At the ML-HSE06 hybrid DFT level, a Si_{Ga} center in Ga3Ru (space group P42/mnm) (remark: further charges may be stable) shows a transition level above valence band (+1/0) of 0.81 eV. According to ML-r2SCAN+U, AlFeTlF6 (space group C2) has a predicted band gap of 3.33 eV. At the ML-r2SCAN meta-GGA level, a dilute Zn solute in Ta (space group Im-3m) shows a heat of solution from its element of 0.28 eV. According to ML-r2SCAN+rVV10 with HSE06 band edges, 1L Bi2Se3 contacted by Pd (100) (remark: this method failed a lab check) has an electron barrier of -0.47 eV. According to an ML model of the study of a defect (r2SCAN, against HSE06's band edges), a H_{i} center in PtP2 (space group P43212) (remark: further charges may be stable) has a defect's formation energy in mid-gap, under the growth that favours it of 1.93 eV. According to ML-r2SCAN meta-GGA, Gd2AlRuO6 (space group P21/c) has a predicted band gap of 0.44 eV. According to ML-r2SCAN+rVV10 with HSE06 band edges, I41md TaP(103) on R-3m KNdTe2(0001) (remark: this method failed a lab check; 4f levels left out) has an electron barrier of 1.85 eV. According to ML-r2SCAN+rVV10, KF (100) deposited on Nb3Te4 (10-10) (remark: this method failed a lab check) has a work of separation of 0.57 J/m².